Values estimated by a neural network for possibly hypothetical materials (not calculations)

Within ML-r2SCAN with hybrid band edges, the Ti0.8Ta0.2O2.1–InGaAs2 interface (remark: a learned potential made the glass; this method failed a lab check) is found to have a conduction band offset ΔEc (positive if lower in InGaAs2) of 1.54 eV. the MgO0.73N0.18–GaN interface was studied in ML-r2SCAN with hybrid band edges (remark: a learned potential made the glass; this method failed a lab check), where its conduction band offset ΔEc (positive if lower in GaN) equals 0.15 eV. the Be0.9Ge0.1O1.1–GaAs interface was studied in ML-r2SCAN with hybrid band edges (remark: a learned potential made the glass; this method failed a lab check), where its conduction band offset ΔEc (positive if lower in GaAs) equals 2.69 eV. amorphous Ti0.9Y0.1O1.95 on GaP was studied in ML-r2SCAN with hybrid band edges (remark: a learned potential made the glass; this method failed a lab check), where its conduction band offset ΔEc (positive if lower in GaP) equals 0.13 eV. the Sc0.6Si0.4Se1.46N0.16–4H-SiC interface was studied in ML-r2SCAN with hybrid band edges (remark: a learned potential made the glass; this method failed a lab check), where its conduction band offset ΔEc (positive if lower in 4H-SiC) equals 0.68 eV. the Fe2Hf2O7–InP interface was studied in ML-r2SCAN with hybrid band edges (remark: a learned potential made the glass; this method failed a lab check), where its conduction band offset ΔEc (positive if lower in InP) equals 2.03 eV. amorphous Sc0.7Ca0.3O0.98N0.25 on 4H-SiC was studied in ML-r2SCAN with hybrid band edges (remark: a learned potential made the glass; this method failed a lab check), where its conduction band offset ΔEc (positive if lower in 4H-SiC) equals 0.12 eV. the Nb2Si2O9–Ga2AsSb interface was studied in ML-r2SCAN with hybrid band edges (remark: a learned potential made the glass; this method failed a lab check), where its conduction band offset ΔEc (positive if lower in Ga2AsSb) equals 1.50 eV. amorphous GaLaO3 on monolayer MoSe2 was studied in ML-r2SCAN with hybrid band edges (remark: a learned potential made the glass; this method failed a lab check), where its conduction band offset ΔEc (positive if lower in MoSe2) equals 2.28 eV. Within ML-r2SCAN with hybrid band edges, amorphous Sm0.7Y0.3O1.5 on 3C-SiC (remark: a learned potential made the glass; this method failed a lab check; 4f levels left out) is found to have a conduction band offset ΔEc (positive if lower in 3C-SiC) of 2.56 eV. the Pr0.8Nb0.2O1.6–4H-SiC interface was studied in ML-r2SCAN with hybrid band edges (remark: a learned potential made the glass; this method failed a lab check; 4f levels left out), where its conduction band offset ΔEc (positive if lower in 4H-SiC) equals -0.06 eV. Within ML-r2SCAN with hybrid band edges, amorphous Nb0.7Si0.3O2.35 on Ge (remark: a learned potential made the glass; this method failed a lab check) is found to have a conduction band offset ΔEc (positive if lower in Ge) of 1.29 eV. the BeO–InAs interface was studied in ML-r2SCAN with hybrid band edges (remark: a learned potential made the glass; this method failed a lab check), where its conduction band offset ΔEc (positive if lower in InAs) equals 4.78 eV. Within ML-r2SCAN with hybrid band edges, after melting in r2SCAN, amorphous Nb0.9Mg0.1O2.35 on Ge (remark: this method failed a lab check) is found to have a conduction band offset ΔEc (positive if lower in Ge) of 1.14 eV. the Ta0.6Al0.4O2.1–Ge interface was studied in ML-r2SCAN with hybrid band edges (remark: a learned potential made the glass; this method failed a lab check), where its conduction band offset ΔEc (positive if lower in Ge) equals 2.06 eV. amorphous Ba0.8Zr0.2O1.2 on monolayer MoSe2 was studied in ML-r2SCAN with hybrid band edges (remark: a learned potential made the glass; this method failed a lab check), where its conduction band offset ΔEc (positive if lower in MoSe2) equals 2.85 eV. Within ML-r2SCAN with hybrid band edges, the YLuO3–4H-SiC interface (remark: a learned potential made the glass; this method failed a lab check) is found to have a conduction band offset ΔEc (positive if lower in 4H-SiC) of -0.09 eV. the Lu0.6Y0.4O1.29Ti0.14–4H-SiC interface was studied in ML-r2SCAN with hybrid band edges (remark: a learned potential made the glass; this method failed a lab check), where its conduction band offset ΔEc (positive if lower in 4H-SiC) equals -0.02 eV. amorphous Sm0.7Sr0.3O1.35 on 4H-SiC was studied in ML-r2SCAN with hybrid band edges (remark: a learned potential made the glass; this method failed a lab check; 4f levels left out), where its conduction band offset ΔEc (positive if lower in 4H-SiC) equals -0.45 eV. Within ML-r2SCAN with hybrid band edges, the Ti3N4–SiGe interface (remark: a learned potential made the glass; this method failed a lab check) is found to have a conduction band offset ΔEc (positive if lower in SiGe) of 0.20 eV. the Ba0.6Nb0.4O1.6–4H-SiC interface was studied in ML-r2SCAN with hybrid band edges (remark: a learned potential made the glass; this method failed a lab check), where its conduction band offset ΔEc (positive if lower in 4H-SiC) equals 0.03 eV. Within ML-r2SCAN with hybrid band edges, the Ta0.8Sc0.2C1.5–GaN interface (remark: a learned potential made the glass; this method failed a lab check) is found to have a conduction band offset ΔEc (positive if lower in GaN) of 0.75 eV. the TbLaO3–GaN interface was studied in ML-r2SCAN with hybrid band edges (remark: a learned potential made the glass; this method failed a lab check; 4f levels left out), where its conduction band offset ΔEc (positive if lower in GaN) equals 1.52 eV. the Al0.8P0.2O1.7–4H-SiC interface was studied in ML-r2SCAN with hybrid band edges (remark: a learned potential made the glass; this method failed a lab check), where its conduction band offset ΔEc (positive if lower in 4H-SiC) equals 1.73 eV. the Ca0.5La0.5O1.07N0.12–4H-SiC interface was studied in ML-r2SCAN with hybrid band edges (remark: a learned potential made the glass; this method failed a lab check), where its conduction band offset ΔEc (positive if lower in 4H-SiC) equals -0.46 eV. the Si0.8Y0.2O1.9–GaN interface was studied in ML-r2SCAN with hybrid band edges (remark: a learned potential made the glass; this method failed a lab check), where its conduction band offset ΔEc (positive if lower in GaN) equals 3.56 eV. Within ML-r2SCAN with hybrid band edges, amorphous Ti2Dy2O7 on SiGe (remark: a learned potential made the glass; this method failed a lab check; 4f levels left out) is found to have a conduction band offset ΔEc (positive if lower in SiGe) of 1.28 eV. Within ML-r2SCAN with hybrid band edges, the Sc0.8Tm0.2O1.5–GaN interface (remark: a learned potential made the glass; this method failed a lab check; 4f levels left out) is found to have a conduction band offset ΔEc (positive if lower in GaN) of 1.66 eV. Within ML-r2SCAN with hybrid band edges, the Hf0.9Nd0.1O1.95–MoS2 monolayer interface (remark: a learned potential made the glass; this method failed a lab check; 4f levels left out) is found to have a conduction band offset ΔEc (positive if lower in MoS2) of 2.57 eV. amorphous Pr0.9Ti0.1O0.94N0.4 on GaN was studied in ML-r2SCAN with hybrid band edges (remark: a learned potential made the glass; this method failed a lab check; 4f levels left out), where its conduction band offset ΔEc (positive if lower in GaN) equals 0.72 eV. the Be2Ga2O5–4H-SiC interface was studied in ML-r2SCAN with hybrid band edges (remark: a learned potential made the glass; this method failed a lab check), where its conduction band offset ΔEc (positive if lower in 4H-SiC) equals 0.01 eV. Within ML-r2SCAN with hybrid band edges, the SiO1.71N0.19–InAs interface (remark: a learned potential made the glass; this method failed a lab check) is found to have a conduction band offset ΔEc (positive if lower in InAs) of 4.94 eV.